Estimates, from a fitted model

For each compound: ML-estimated enthalpy of formation from the elements [eV/at.]; ML-estimated bulk modulus [GPa]; ML-estimated Debye temperature [K]
W5P3 is -0.29 283 360
HgTa is 0.11 137 230
Mo3C is -0.10 300 530
C2/m Br3Lu is -2.1 17.5 130
Cs3Na(MoS4)2 is -1.1 14.9 160
ZrPr2 is -0.07 40.8 180
W3Ag2K8O14 is -2.0 42.2 240
CaSiAl12CoC9 is -0.35 154 760
Ag3NaSe2 (I4_132, no. 214) is -0.42 43.6 170
Ni2TaO is -1.0 240 330
Ge3Ti is -0.34 113 420
CeAgF4 is -3.4 80 280
Fe0.873Mn0.097S2 is -0.53 120 540
Fd-3m Pr2Ge2O7 is -2.9 209 560
AlSe is -1.0 30.1 240
Rh5Yb is -0.27 189 330
SiRh7 is -0.24 264 420
Y0.92Ga0.08H1.9 is -0.74 79 480
IrWO4 is -1.6 262 400
WCa2O5 (C2/m, no. 12) is -2.9 103 430
F8HfSr2 is -4.2 67 330
SbS2 is -0.25 29.3 220
Nb3S5 is -1.3 101 350
Co6Al23Sm4 is -0.47 99 480